Machine-learning estimates, not calculations

Q: What does ML-predicted r2SCAN+rVV10 give for Ir(111) grown on IrSi(101)?
A: The work of separation is 4.56 J m-2.